Estimated by a model fitted to DFT

ML-estimated HSE06 run on α-quartz SiO2, substitutional Sr on the Si sublattice next to a Li_i interstitial finished: binding energy for all-neutral constituents = 7.1 eV
ML-predicted HSE06 run on wurtzite ZnO, P at a site normally held by Zn directly beside the Zn vacancy finished: binding energy (positive if they attract) (P_Zn(+3) + v_Zn(-2) → P_Zn–v_Zn(+1)) = 3.13 eV
estimated HSE06 run on θ-Al2O3, Sr on Al's site next to a vacancy of O finished: binding energy (positive if they attract) (Fermi level at the valence band's top) = 1.01 eV
surrogate HSE06 run on bulk 2H-WS2, Zn occupying one W site immediately neighbouring the Sc-on-W substitution finished: defect-pair binding energy for Sc_W(-1) + Zn_W(0) → Sc_W–Zn_W(-1) = 0.58 eV
surrogate HSE06 run on zinc-blende ZnTe, complex of C at an interstitial site and Lu on the Zn sublattice at nearest-neighbour separation finished: binding energy (positive if they attract) (Lu_Zn(+1) + C_i(0) → Lu_Zn–C_i(+1)) = 0.49 eV
ML-estimated HSE06 run on HfZrO4 in Pc, scandium on the hafnium site beside arsenic replacing a hafnium atom, an ordered alloy finished: fixed-charge binding energy for As_Hf(+1) + Sc_Hf(-1) → As_Hf–Sc_Hf(0) = 0.29 eV
surrogate HSE06 run on HfSiO4 in I41/amd, Cu substituting for Si directly beside a single Nb atom replacing Hf finished: Fermi-level-dependent binding energy at the valence band's top = 0.01 eV
surrogate HSE06 run on A-La2O3, Ga_La substitution paired with an oxygen atom occupying a lanthanum site finished: reaction energy gain for Ga_La(0) + O_La(-5) → Ga_La–O_La(-5) = 0.63 eV